Estimated by a model fitted to DFT

estimated r2SCAN+rVV10 run on BaF2(110) (Fm-3m) covered by RuO2(110) (P4_2/mnm) (remark: this method failed a lab check: work of separation) finished: work of separation = 0.79 J/m²
estimated r2SCAN+rVV10 run on SiO2(001) (P4_12_12) covered by VNi3(001) (I4/mmm) (remark: this method failed a lab check: work of separation) finished: work of separation = 3.37 J/m²
estimated r2SCAN+rVV10 run on PbClF(001) (P4/nmm) covered by RuP2(010) (Pnnm) finished: work of separation = 0.28 J/m²
estimated r2SCAN+rVV10 run on Pm-3m VRh3(110) on F-43m TiNiSn(110) (remark: this method failed a lab check: work of separation) finished: work of separation = 4.05 J/m²